Learned estimates of DFT results (not simulated directly).

[ML-DFT-r2SCAN] hexagonal Al12Ca2Pt7 (space group P-6): plasma frequency = 3.71 eV
[ML-DFT-r2SCAN] monoclinic Al3Ni4Y2Zn3 (space group C2/m): plasma frequency = 3.97 eV